Machine-learning estimates, not calculations

- hexagonal La2O3, 1NN complex of a single C atom replacing O with one F atom in an interstitial position: ML-estimated HSE06 binding energy (Fermi level at the conduction band's bottom) -0.03 eV
- HfSiO4 [I41/amd], nearest-neighbor pair of Ti at a Si site and Se on the O site: surrogate HSE06 pair binding energy (Se_O(+4) + Ti_Si(+1) → Se_O–Ti_Si(+5)) 1.34 eV
- α-Al2O3, Zr at a site normally held by Al in the first coordination shell of Mn at an interstitial site: ML-predicted HSE06 (remark: shallow levels aren't counted) thermodynamic +5/+4 level above the valence band 0.25 eV
- bulk 2H-WSe2, Ti substituting for W and one Sb atom in place of a host W atom side by side: ML-HSE06 (remark: shallow levels aren't counted) 0/-1 level relative to the VBM 0.11 eV
- 4H-SiC, defect pair of Li replacing C and vanadium replacing Si: ML-DFT-HSE06 pairing energy ((Li$_\text{C}$–vanadium$_\text{Si}$)$^{+}$ formed from Li$_\text{C}^{0}$ + vanadium$_\text{Si}^{+}$, positive if bound) 1.73 eV
- Si2N2O [Cmc21], nitrogen on the silicon site beside lanthanum at a silicon site: ML-estimated HSE06 (remark: shallow levels aren't counted) thermodynamic charge transition level (+1/0) from the valence band 1.12 eV
- monoclinic ZrO2, Si substituting for Zr next to a W_Zr substitution: ML-predicted HSE06 reaction energy gain for Si_Zr(-1) + W_Zr(-1) → Si_Zr–W_Zr(-2) 0.1 eV
- CaF2 [Fm-3m], migration of interstitial Sn, fluorite-type, charge +4: ML-r2SCAN migration barrier 2.49 eV
- w-AlN, defect pair of a Mn interstitial defect and a vanadium interstitial defect: ML-estimated DFT-HSE06 pairing energy (positive means attraction) for Mn_i^0 + vanadium_i^0 → (Mn_i-vanadium_i)^0 1.17 eV
- c-BN, 1NN complex of a single As atom replacing B with substitutional Fe on the B site: surrogate HSE06 binding energy (positive if they attract) (As_B(+2) + Fe_B(0) → As_B–Fe_B(+2)) 0.19 eV
- HfO2 [P21/c], interstitial B atoms [-1], monoclinic: ML-HSE06 hopping barrier for long-range diffusion 1.82 eV
- ZnO [P63mc], Si migration by the vacancy mechanism, wurtzite, on O's site, paired with a vacancy of O, charge 0: ML-r2SCAN migration barrier 2.07 eV
- cubic diamond (C), nearest-neighbour pair of substitutional Ga on the C site and O at a site normally held by C: ML-predicted HSE06 energy lowering upon pairing, Ga_C(-1) + O_C(0) → Ga_C–O_C(-1) 3.24 eV
- argutite (GeO2), F on O's site next to Y on Ge's site: ML-estimated HSE06 (remark: shallow levels aren't counted) energy of the +1/0 transition below the conduction band bottom 3.41 eV
- cuprite Cu2O, C interstitial [+2]: ML-estimated HSE06 rate-limiting migration barrier 1.17 eV
- diamond cubic Si [Fd-3m], Pt-on-Si substitution directly beside an interstitial Ni atom: ML-HSE06 complex binding energy for total charge 0 0.53 eV